amorphous SiO2/HfO2 with a mixed-oxide dipole layer (50% Ac, 50% P) by ML-r²SCAN (remark: a learned potential made the glass; this method failed a lab check; the HfO2 is largely crystalline) → threshold shift -0.501 V